ML estimates (not simulated directly)

formula & symmetry & method & K$_{0}$ [GPa] \\
\hline
KBaLaF$_{6}$ & No. 174 & ML-DFT-r2SCAN & 66 \\
Sr$_{2}$Co$_{2}$W$_{3}$ & No. 12 & ML-DFT-r2SCAN & 78 \\
Pd$_{23}$AuSb$_{12}$Ag$_{12}$ & No. 146 & ML-DFT-r2SCAN & 125 \\
Sc$_{3}$Ir$_{5}$Sb$_{8}$Se$_{6}$O$_{2}$ & No. 146 & ML-DFT-r2SCAN & 116 \\
Ca$_{2}$Au$_{3}$In$_{2}$ & No. 63 & ML-DFT-r2SCAN & 68 \\
In$_{11}$GaW$_{12}$O$_{48}$ & No. 65 & ML-r2SCAN+U & 218 \\
Pt$_{7}$Al$_{2}$Sn & No. 139 & ML-DFT-r2SCAN & 213 \\
BeZn2P2 & I41/amd & ML-DFT-r2SCAN & 82 \\
Sr4Sc12Al4Fe5Pd15 & P1 & ML-DFT-r2SCAN & 85 \\
Li$_{2}$SnO$_{3}$ & No. 15 & ML-r2SCAN+rVV10 & 106 \\
Mg$_{35}$TaSe$_{3}$ & No. 2 & ML-DFT-r2SCAN & 40.6 \\
Na$_{16}$Zn$_{8}$SeSi$_{7}$O$_{32}$ & No. 1 & ML-DFT-r2SCAN & 69 \\
Sc$_{3}$GaS$_{6}$ & No. 146 & ML-DFT-r2SCAN & 85 \\
CsNaHf$_{2}$TiTe$_{13}$ & No. 2 & ML-r2SCAN+rVV10 & 20.7 \\
AgCuIn$_{2}$S$_{4}$ & No. 160 & ML-DFT-r2SCAN & 73 \\
RbMgRhF$_{6}$ & No. 8 & ML-DFT-r2SCAN & 47.0 \\
LaSc$_{2}$Cu$_{12}$Sn$_{6}$Pd$_{3}$ & No. 35 & ML-DFT-r2SCAN & 115 \\
CrSi$_{3}$ & No. 13 & ML-DFT-r2SCAN & 155 \\
Sn$_{4}$Bi$_{3}$Sb$_{8}$P$_{3}$ & No. 162 & ML-r2SCAN+rVV10 & 41.4 \\
BaHfTeSe$_{2}$ & No. 62 & ML-r2SCAN+rVV10 & 51.3 \\
Ba$_{2}$PtAs$_{3}$ & No. 69 & ML-r2SCAN+rVV10 & 61 \\
EuZnAsCl & No. 38 & ML-DFT-r2SCAN & 43.3 \\
Pt$_{6}$Cd & No. 148 & ML-DFT-r2SCAN & 235 \\
ScCuAs2 & #139 & ML-DFT-PBEsol & 104 \\